Compound, Space group, Method, ΔH_f [eV per atom]
SrMgPd, Pnma, ML-r²SCAN, -0.52
V6Cr3IrPd2, "Immm, #71", ML-r²SCAN, -0.17
Li8Mn3Ge4O15, "C2, #5", ML-r2SCAN+U, -2.14
Ni8Cu3ZnSn2C5, "P1, #1", ML-r²SCAN, 0.02
CuCrC2, "I-42d, #122", ML-HSE06, 0.26
ordered Y3Ga2Te1.25S3.75, "I4/mmm, #139", ML-r2SCAN+rVV10, -1.69
LuSb24As7Se48, "Cm, #8", ML-r2SCAN+D4, -0.27
Li5Sb3Se8, P-42m, ML-r2SCAN+rVV10, -0.78